1. CaLa10Ho2Sc5S18 (space group P63/mmc): ML-r²SCAN (remark: 4f levels left out) estimated E_gap 0.00 eV
2. orthorhombic La₈RuRh₃ (space group C222): ML-r²SCAN estimated E_gap 0.00 eV
3. hexagonal Y₃ZnNi₂C₁₈ (space group P6̄m2): ML-r2SCAN+rVV10 estimated E_gap 0.00 eV
4. trigonal Ni₅InPo₆ (space group P3m1): ML-r²SCAN estimated E_gap 0.00 eV